Machine-learning estimates, not calculations

[estimated r2SCAN+rVV10] Li2CeP2(0001) covered by AgAlTe2(110): work of separation = 0.39 J/m^2
[estimated r2SCAN+rVV10] F-43m CdTe(111)B on R-3c Al2O3(0001): work of separation = 0.74 J/m^2
[estimated r2SCAN+rVV10] I4/mmm La2BiO2(101) on P4/mbm Hf3Si2(110): work of separation = 2.55 J/m^2
[estimated r2SCAN+rVV10] cubic ZnS(110) covered by CaGeN2(110): work of separation = 0.99 J/m^2
[estimated r2SCAN+rVV10] FeRh(100) covered by HfB2(10-11): work of separation = 5.18 J/m^2
[estimated r2SCAN+rVV10] Ho(0001) covered by CoSn2(110): work of separation = 3.03 J/m^2
[estimated r2SCAN+rVV10] CuInSe2(101) covered by TiRe(110) (remark: this method failed a lab check: work of separation): work of separation = 2.81 J/m^2
[estimated r2SCAN+rVV10] P63/mmc WSe2(0001) on P4/nmm Bi2OS2(001): work of separation = 0.35 J/m^2
[estimated r2SCAN+rVV10] AlTaO4(010) covered by CaWO4(101): work of separation = 1.14 J/m^2
[estimated r2SCAN+rVV10] CaPtO3(110) covered by LiTa3O8(110): work of separation = 1.75 J/m^2
[estimated r2SCAN+rVV10] Pm-3m Ni3Si(110) on Fm-3m Rb2Te(110) (remark: this method failed a lab check: work of separation): work of separation = 1.17 J/m^2
[estimated r2SCAN+rVV10] Fm-3m Pb(100) on P63/mmc Mo2GaC(0001): work of separation = 2.75 J/m^2